Neural-network predictions (not calculations):

ML-DFT (r2SCAN) run on Ir₂Hf₅C₇ in #65 finished: net magnetization = 0.000 μB/atom
ML-r²SCAN and r²SCAN+rVV10 run on BiCaNa in #189 finished: normal-incidence reflectance below the band gap = 0.274